Estimates, from a fitted model

Columns: ML-estimated c-axis lattice constant [Å]; ML-estimated bulk modulus [GPa]
GdTaMo2O8 (space group P42/mnm) 8.47 166
Bi2Te1.65Se1.35 (space group R-3m) 30.92 40.0
Y3HoAl4O12 (space group R32) 11.23 204
KCeTe4 (space group P4/nbm) 9.77 27.7
NaZnFeF6 (space group P-31c) 9.53 54
Nd0.7Er0.3 (space group P63/mmc) 14.99 36.6
PrGa2Pd5 (space group I4/mmm) 14.63 131
SrLi2Mg2Si2 (space group R-3m) 18.84 44.6
YAlIn5 (space group P4/mmm) 7.90 56
Li4.6269Cu0.1431Te4 (space group I4/m) 7.14 22.1
CaSi(GeO3)3 (space group P-6c2) 8.46 129
K2Mo9Se11 (space group R-3) 11.46 37.6
EuLaCuP2 (space group I4/mmm) 12.51 68
Sr4Sn3S9F2 (space group P63) 9.84 42.0
Y2TmRu2 (space group I4/mmm) 12.18 88
Na7In2 (space group P-3m1) 9.73 12.9